Estimates from a network trained on simulations for real and hypothetical materials (not simulated directly)

formula; space group; system; method; IP [eV]
orthorhombic Tl₂MnF₅·H₂O; Cmcm, orthorhombic; (131) facet, from the bulk band edges; ML-r²SCAN+U+rVV10; 6.4
Fe2O2(SeO3); P21/c; (11-1) surface, from the bulk band edges; ML-r²SCAN+U; 7.2
Cs3WH7; Fmm2; (110) surface, from the bulk band edges; ML-HSE; 3.3
rhombohedral GaZnPS; R3m, rhombohedral; (11-20) facet, from the bulk band edges; ML-HSE; 6.0
triclinic CaSi₂B₂O₈; P-1, triclinic; (110) facet, from the bulk band edges; ML-HSE; 7.7
orthorhombic W₂MoS₂OF₁₂; Pca2₁, orthorhombic; (110) facet, from the bulk band edges; ML-r²SCAN+U+rVV10; 8.9
B2SnO5; Pnma; (100) surface, from the bulk band edges; ML-HSE; 9.4
orthorhombic TiCu₂F₈; I222, orthorhombic; (001) facet, from the bulk band edges; ML-HSE; 10.5